Learned estimates of DFT results for real and hypothetical materials:

When Al₃Sr₁₂ZnZr₁₆ (I4/mmm) is calculated with ML-r2SCAN, the sunlight absorbed by an opaque piece is 43.4 %. When In₁₂V (Im3̄) is calculated with ML-r2SCAN, the sunlight absorbed by an opaque piece is 21.7 %. We ran ML-r2SCAN on PtRh₂V₃ (Imma) and found that its sunlight absorbed by an opaque piece is 35.3 %. We ran ML-r2SCAN on Mg3AgLa2 (P4/mmm) and found that its sunlight absorbed by an opaque piece is 30.9 %.